formula; method; unrelaxed work of separation W_sep [J m-2]
1L ZrSe2 in contact with PtTe; ML-r²SCAN+rVV10; 0.30
1L MoSe2 in contact with Ti2CCl2; ML-r²SCAN+rVV10; 0.29
1L WSSe (Se side down) in contact with Zn(10-10); ML-r²SCAN+rVV10; 0.40
1L BiOBr in contact with Cu(110); ML-r²SCAN+rVV10; 0.55
1L α-In2Se3 (tetrahedral In down) in contact with Zn(0001); ML-r²SCAN+rVV10; 0.33
1L MoSi2N4 in contact with CuZn(110); ML-r²SCAN+rVV10; 0.36
1L GaSe in contact with Y(0001); ML-r²SCAN+rVV10; 4.73
1L antimonene in contact with Mo(111); ML-r²SCAN+rVV10; 4.08
1L MoSSe (S side down) in contact with Sn(100); ML-r²SCAN+rVV10; 0.44
monolayer MoTe2 on Ti(10-11); ML-r²SCAN+rVV10; 1.78
1L TiS3 in contact with Pd(111); ML-r²SCAN+rVV10; 1.71
1L MoS2 in contact with Y(0001); ML-r²SCAN+rVV10; 2.11
1L MoSe2 in contact with Mo(100); ML-r²SCAN+rVV10; 2.01
1L ZrS2 in contact with Ir(110); ML-r²SCAN+rVV10; 2.36
monolayer WSSe (S side down) on HfSiS; ML-r²SCAN+rVV10; 0.29
1L SnO in contact with Co(0001); ML-r²SCAN+rVV10; 1.58
1L PtSe2 in contact with Zr(10-10); ML-r²SCAN+rVV10; 4.72
1L ZrS3 in contact with Ir(111); ML-r²SCAN+rVV10; 2.01
1L GaTe in contact with Pb(111); ML-r²SCAN+rVV10; 0.33
1L ZrS2 in contact with VTe2; ML-r²SCAN+rVV10; 0.28
1L WSSe (Se side down) in contact with Au(111); ML-r²SCAN+rVV10; 0.60
1L GaTe in contact with TiS2; ML-r²SCAN+rVV10; 0.24
1L PbI2 in contact with Re(10-10); ML-r²SCAN+rVV10; 0.66
1L InSe in contact with Cd(10-10); ML-r²SCAN+rVV10; 0.34